Machine-learning estimates, not calculations

Within estimated r²SCAN+rVV10, a cobalt aluminide (110) coating on La-terminated X1 oxyorthosilicate-type lanthanum oxyorthosilicate (010) (remark: this method failed a lab check: a work of adhesion's change between two substrates) is found to have a work of interfacial separation per unit area of 1.16 J m-2.

tetragonal silver pertechnetate (001) on orthorhombic K2PtS2 (001) was studied in estimated r²SCAN+rVV10, where its interface separation energy equals 0.53 J m-2.